Fe₅Si₃/Si(110) interface, with interfacial P by ML-r2SCAN with HSE06 band edges (remark: this method failed a lab check) -> electron barrier 0.35 eV
Pd on Si(111) by ML-r2SCAN with HSE06 band edges (remark: this method failed a lab check) -> electron barrier 0.58 eV